Predictions of a model fitted to DFT for real and hypothetical materials

Calculations on SeSr₂ (space group R-3m) with ML-r2SCAN yield an absorption of a small sphere in water (400 to 700 nm) of 30.9 μm²/μm³. Calculations on AcFeAl₅ (space group P4/mmm) with ML-r2SCAN yield an absorption of a small sphere in water (400 to 700 nm) of 12.0 μm²/μm³. Calculations on Sc₆GaBi (space group P4/mmm) with ML-r2SCAN+rVV10 yield an absorption of a small sphere in water (400 to 700 nm) of 19.1 μm²/μm³. Calculations on As₄Te₃ (space group R-3m) with ML-r2SCAN+rVV10 yield an absorption of a small sphere in water (400 to 700 nm) of 6.32 μm²/μm³. With ML-r2SCAN, we obtain for Np4Ru7Sb6 (space group Im-3m) an absorption of a small sphere in water (400 to 700 nm) of 12.1 μm²/μm³. Calculations on Ta2Sc4Ge3O2 (space group I4/mmm) with ML-r2SCAN yield an absorption of a small sphere in water (400 to 700 nm) of 14.4 μm²/μm³. With ML-r2SCAN, we obtain for Sc₄SnCSi (space group Cmcm) an absorption of a small sphere in water (400 to 700 nm) of 14.8 μm²/μm³. Calculations on Ba₂Ni₃ZnGe₄ (space group P-4m2) with ML-r2SCAN yield an absorption of a small sphere in water (400 to 700 nm) of 23.8 μm²/μm³. With ML-r2SCAN, we obtain for NiPd₃C₂ (space group I4₁/amd) an absorption of a small sphere in water (400 to 700 nm) of 18.2 μm²/μm³. Calculations on Ca₂PtZn₃Ga₄ (space group P-4m2) with ML-r2SCAN yield an absorption of a small sphere in water (400 to 700 nm) of 21.9 μm²/μm³. Calculations on Ti₆Ga₂B (space group P-62m) with ML-r2SCAN yield an absorption of a small sphere in water (400 to 700 nm) of 14.4 μm²/μm³. With ML-r2SCAN, we obtain for Y₃Bi₂Ni (space group P4/mmm) an absorption of a small sphere in water (400 to 700 nm) of 13.0 μm²/μm³. With ML-r2SCAN+rVV10, we obtain for Ba₃PaTe₄ (space group C2/m) an absorption of a small sphere in water (400 to 700 nm) of 3.78 μm²/μm³. With ML-r2SCAN, we obtain for Sc₃La₃RhTe₂ (space group P-62m) an absorption of a small sphere in water (400 to 700 nm) of 18.9 μm²/μm³. Calculations on SrOs₄P₁₂ (space group Im-3) with ML-r2SCAN yield an absorption of a small sphere in water (400 to 700 nm) of 4.45 μm²/μm³. Calculations on LaZrAl₃Ni₂Ir (space group P4mm) with ML-r2SCAN yield an absorption of a small sphere in water (400 to 700 nm) of 16.6 μm²/μm³. With ML-r2SCAN, we obtain for MgRh₂Ir (space group Cmmm) an absorption of a small sphere in water (400 to 700 nm) of 12.6 μm²/μm³. Calculations on Ru₃Sn (space group P4/mmm) with ML-r2SCAN yield an absorption of a small sphere in water (400 to 700 nm) of 8.80 μm²/μm³. With ML-r2SCAN+rVV10, we obtain for Cr2USe6 (space group C2/m) an absorption of a small sphere in water (400 to 700 nm) of 11.8 μm²/μm³. Calculations on La₆HfGeRu₂ (space group P6₃/m) with ML-r2SCAN yield an absorption of a small sphere in water (400 to 700 nm) of 13.9 μm²/μm³. Calculations on LuMn₂Si₂ (space group I4/mmm) with ML-r2SCAN yield an absorption of a small sphere in water (400 to 700 nm) of 14.9 μm²/μm³. Calculations on Pr3InSe (space group Pm-3m) with ML-r2SCAN yield an absorption of a small sphere in water (400 to 700 nm) of 22.1 μm²/μm³. With ML-r2SCAN, we obtain for Sr₂Zn₂La (space group Immm) an absorption of a small sphere in water (400 to 700 nm) of 32.6 μm²/μm³. With ML-r2SCAN, we obtain for Ca₂Pd₄AgAl₃ (space group P-4m2) an absorption of a small sphere in water (400 to 700 nm) of 32.7 μm²/μm³.